Machine-learning estimates, not calculations

surrogate r2SCAN+rVV10 run on Cu (111) deposited on AlN (11−20) (remark: this method failed its lab check) finished: work of separation = 1.8 J/m²
surrogate r2SCAN+rVV10 run on orthorhombic BaSi2O5 (100)/trigonal BaMg2As2 (0001) finished: work of separation = 0.69 J/m²
surrogate r2SCAN+rVV10 run on Pa-3 PtP2(100) on Pm-3m BaSnO3(100) finished: work of separation = 2.28 J/m²
surrogate r2SCAN+rVV10 run on P-421c Pd4Se(110) on Pnma PtSi(101) finished: work of separation = 3.68 J/m²
surrogate r2SCAN+rVV10 run on tetragonal WO3 (001)/orthorhombic AlGaN2 (100) [wurtzite (11-20)] finished: work of separation = 1.14 J/m²
surrogate r2SCAN+rVV10 run on cubic Pt (110)/rhombohedral LaAlO3 (01-12) (remark: this method failed a lab check: work of separation) finished: work of separation = 1.93 J/m²
surrogate r2SCAN+rVV10 run on cubic V3Si (100)/cubic Pt (110) finished: work of separation = 5.94 J/m²
surrogate r2SCAN+rVV10 run on hexagonal Hf (0001)/tetragonal TaNi2 (112) finished: work of separation = 4.77 J/m²
surrogate r2SCAN+rVV10 run on Ni(001) on CaO(110) (rock salt structure) (remark: this method failed a lab check: a work of adhesion's change between two substrates) finished: work of separation = 1.9 J/m²
surrogate r2SCAN+rVV10 run on tetragonal TiAl (001)/rhombohedral CdCl2 (0001) (remark: this method failed a lab check: work of separation) finished: work of separation = 2.05 J/m²
surrogate r2SCAN+rVV10 run on cubic CoSi (110)/cubic SnF3 (110) (remark: this method failed a lab check: work of separation) finished: work of separation = 1.59 J/m²
surrogate r2SCAN+rVV10 run on cubic CoAl (100)/orthorhombic GeSe (001) (remark: this method failed a lab check: work of separation) finished: work of separation = 3.27 J/m²
surrogate r2SCAN+rVV10 run on tetragonal K2MgH4 (001)/trigonal La2O2S (01-11) finished: work of separation = 0.45 J/m²
surrogate r2SCAN+rVV10 run on Pnma PdGe(101) on Fm-3m TiN(100) finished: work of separation = 1.34 J/m²
surrogate r2SCAN+rVV10 run on orthorhombic Li2PdO2 (001)/tetragonal ZnIn2Se4 (100) finished: work of separation = 0.28 J/m²
surrogate r2SCAN+rVV10 run on tetragonal TaO2 (110)/orthorhombic ScGe (111) finished: work of separation = 1.35 J/m²
surrogate r2SCAN+rVV10 run on orthorhombic Ni2Si (100)/cubic BaS (100) (remark: this method failed a lab check: work of separation) finished: work of separation = 1.15 J/m²
surrogate r2SCAN+rVV10 run on Pm-3m Ni3Si(110) on Pnma IrSi(010) finished: work of separation = 4.21 J/m²
surrogate r2SCAN+rVV10 run on tetragonal CuAu (110)/cubic YRh2 (100) finished: work of separation = 3.23 J/m²
surrogate r2SCAN+rVV10 run on cubic Co2FeAl (100)/cubic ThTe (110) finished: work of separation = 3.34 J/m²
surrogate r2SCAN+rVV10 run on Pnnm FeSe2(001) on Pbam Ca2SnO4(010) finished: work of separation = 1.27 J/m²
surrogate r2SCAN+rVV10 run on tetragonal CdZnTe2 (112) [zincblende (110)]/cubic InAs (100) finished: work of separation = 0.66 J/m²
surrogate r2SCAN+rVV10 run on cubic Nb3Au (100)/orthorhombic Ta3I7 (001) (remark: this method failed a lab check: work of separation) finished: work of separation = 0.99 J/m²
surrogate r2SCAN+rVV10 run on cubic GdSb (100)/hexagonal TiB2 (10-12) finished: work of separation = 2.46 J/m²